Output of a DFT surrogate (not simulated directly)

1. Ba$_5$Zn$_{12}$Ni$_5$SnPd$_9$ (space group I4mm): ML-DFT (r2SCAN) interband ε2 (3 eV) 8.9
2. TiWB2 (space group Amm2): ML-DFT (r2SCAN) interband ε2 (3 eV) 15.4
3. Ac$_2$Si$_2$GePPt$_{11}$ (space group P4/mmm): ML-DFT (r2SCAN) interband ε2 (3 eV) 14.9
4. HfZr$_3$Rh$_4$ (space group Pmmm): ML-DFT (r2SCAN) interband ε2 (3 eV) 11.0
5. Sc$_3$In$_6$Pd$_2$Pt (space group Imma): ML-DFT (r2SCAN) interband ε2 (3 eV) 14.6
6. Zr3Ag (space group Imm2): ML-DFT (r2SCAN) interband ε2 (3 eV) 13.2
7. Y$_3$AuTi$_3$Ge$_2$ (space group P-62m): ML-DFT (r2SCAN) interband ε2 (3 eV) 11.9
8. Y$_6$Sc$_4$Zn$_7$Ni$_2$Pt$_3$ (space group P2): ML-DFT (r2SCAN) interband ε2 (3 eV) 10.6
9. Sn$_3$S (space group Cmcm): ML-DFT (r2SCAN) interband ε2 (3 eV) 17.3
10. SrPd$_4$NiZn$_2$ (space group R-3m): ML-DFT (r2SCAN) interband ε2 (3 eV) 9.5
11. InZr$_4$N$_2$S (space group P-6m2): ML-DFT (r2SCAN) interband ε2 (3 eV) 11.8
12. La6MnIr2Pt (space group P1): ML-DFT (r2SCAN) interband ε2 (3 eV) 12.1
13. ScIr$_2$Si$_3$ (space group Cmc2$_1$): ML-DFT (r2SCAN) interband ε2 (3 eV) 13.9
14. Sc3Mn2Zn3 (space group Immm): ML-DFT (r2SCAN) interband ε2 (3 eV) 11.5
15. AgMgNi5P2 (space group P4/mmm): ML-DFT (r2SCAN) interband ε2 (3 eV) 9.0
16. PdSrBi6 (space group R-3): ML-r2SCAN+rVV10 interband ε2 (3 eV) 11.1
17. Y$_4$Co$_{13}$Si$_8$N (space group P-6m2): ML-r2SCAN+rVV10 interband ε2 (3 eV) 12.1
18. Mn2Sn (space group Pnma): ML-DFT (r2SCAN) interband ε2 (3 eV) 12.8
19. BaCa$_2$Sc$_6$ (space group P6/mmm): ML-DFT (r2SCAN) interband ε2 (3 eV) 6.43
20. Ca$_2$Co$_2$Ge$_3$AsRh$_2$ (space group P-4m2): ML-DFT (r2SCAN) interband ε2 (3 eV) 9.7
21. Sc$_2$FeAl (space group Fm-3m): ML-DFT (r2SCAN) interband ε2 (3 eV) 14.4
22. La$_2$Ni (space group Cmcm): ML-DFT (r2SCAN) interband ε2 (3 eV) 11.9
23. Zr2TaSn (space group Pmmm): ML-DFT (r2SCAN) interband ε2 (3 eV) 16.7
24. Sc5In6Ga2Fe2Co2Cu2 (space group I4mm): ML-DFT (r2SCAN) interband ε2 (3 eV) 15.9